# Predictions of a model fitted to DFT (not calculations)

formula  symmetry  functional  resistivity at 300 K [μΩ cm]
Ca2Cu9Au intermetallic  Immm, No. 71  ML-DFT (r2SCAN)  7.0
Ta2Nb2Te4Mo15  F-43m, No. 216  ML-DFT (r2SCAN)  34.2
scandium monosilicide  P-6m2, No. 187  ML-DFT (r2SCAN)  20.8
Ta11V12Co2Ge4B3  F222  ML-DFT (r2SCAN)  101
CrAs2  C2/m  ML-DFT (r2SCAN)  66
Zn2Hg7  P-3m1  ML-DFT (r2SCAN)  28.6
VFeRu intermetallic  P-3m1, No. 164  ML-DFT (PBEsol)  30.6
BaTi7Ga5Ag3 intermetallic  I4/m, No. 87  ML-DFT (r2SCAN)  119